These calculated values have been blurred a little, so none is exact

According to approximate HSE06, Zn occupying one Al site directly beside the Ti_Al substitutional defect in α-Al2O3 [R-3c] has a thermodynamic 0/-1 level above the valence band of 4.51 eV.

According to approximate HSE06, Sc on Hf's site next to Ta on Hf's site in HfZrO4 [Pc] (an ordered alloy) (remark: some electrons of Sc_Hf–Ta_Hf(-4) may be the host's own) has a ε(-1/-4) referenced to the valence band edge of 5.12 eV.

According to approximate HSE06, the H interstitial with substitutional Te on the As site as its nearest neighbour in cubic GaAs has a +2/0 level, VBM-referenced of 0.32 eV.

At the approximate HSE06 level, substitutional N on the Ge site and Ga substituting for Ge on neighbouring sites in germanium shows a ε(0/-1) above the valence band maximum of 0.6 eV.